Machine-learning estimates, not calculations

hexagonal Mg(0001) with a C15 LuIr2(111) overlayer by ML-r2SCAN+rVV10 -> ideal work of separation 3.53 J m⁻²
Pbcn W2C(010) on Fm-3m VH2(110) by ML-r2SCAN+rVV10 -> ideal work of separation 4.17 J m⁻²
orthorhombic ZnGeN2(100) with a hexagonal Mg(10-10) overlayer by ML-r2SCAN+rVV10 (remark: this method failed a lab check: work of separation) -> ideal work of separation 2.33 J m⁻²
TiAl(101)/SrVO3(110) interface by ML-r2SCAN+rVV10 (remark: this method has passed no lab check, and failed one on pairs that react) -> ideal work of separation 2.34 J m⁻²
rhombohedral BiAlO3(11-20) with a cubic KMgF3(110) overlayer by ML-r2SCAN+rVV10 -> ideal work of separation 2.14 J m⁻²
cubic MnO(100) with a cubic LaMg(100) overlayer by ML-r2SCAN+rVV10 (remark: this method failed a lab check: work of separation) -> ideal work of separation 1.43 J m⁻²
Cmcm Hf3AlN(001) on Fm-3m CaF2(110) by ML-r2SCAN+rVV10 (remark: this method failed a lab check: work of separation) -> ideal work of separation 1 J m⁻²
cubic KBr(110) with a trigonal MgCl2(0001) overlayer by ML-r2SCAN+rVV10 -> ideal work of separation 0.16 J m⁻²
Pmn21 Ag3PS4(010) on R-3m RbNdSe2(0001) by ML-r2SCAN+rVV10 -> ideal work of separation 0.35 J m⁻²
cubic LaPb3(100) with a tetragonal YB4(100) overlayer by ML-r2SCAN+rVV10 -> ideal work of separation 1.84 J m⁻²
monoclinic TaSe3(10-1) with an orthorhombic Fe3Al2Si4(001) overlayer by ML-r2SCAN+rVV10 -> ideal work of separation 1.48 J m⁻²
Im-3m V(100) on I4/mcm V5Si3(100) by ML-r2SCAN+rVV10 -> ideal work of separation 4.78 J m⁻²
Ru(0001)/LiCl(001) interface by ML-r2SCAN+rVV10 (remark: this method failed a lab check: a work of adhesion's change between two substrates) -> ideal work of separation 0.53 J m⁻²
MoSi2-type TaNi2(001) with an orthorhombic IrGe(101) overlayer by ML-r2SCAN+rVV10 -> ideal work of separation 4.02 J m⁻²
tetragonal SnO2(110) with a tetragonal Hf2Si(001) overlayer by ML-r2SCAN+rVV10 (remark: this method failed a lab check: work of separation) -> ideal work of separation 3.56 J m⁻²
Fm-3m LiBr(100) on Pbcn Rh2O3(100) by ML-r2SCAN+rVV10 -> ideal work of separation 1.59 J m⁻²